Estimated by a model fitted to DFT

tetragonal MoO$_2$(100) on an orthorhombic KO(111) substrate by estimated r²SCAN+rVV10 (remark: this method failed a lab check: work of separation) => work of separation W$_{sep}$ 0.7 J/m²
orthorhombic ScSi(111) on a bcc W(110) substrate by estimated r²SCAN+rVV10 => work of separation W$_{sep}$ 4.18 J/m²